Approximate values from a learned model for real and hypothetical materials (not simulated directly):

[ML-HSE06+SOC] Al0.1875Ga0.8125As0.6875P0.3125/Al0.3125Ga0.6875As0.125Sb0.875 on In0.875Al0.125As(001) (remark: this method failed a lab check): electron barrier from the first layer into the second = 0.6 eV
[ML-HSE06+SOC] In0.625Al0.375As/InAs0.25P0.75 on InP(110) (remark: this method failed a lab check): electron barrier from the first layer into the second = -0.2 eV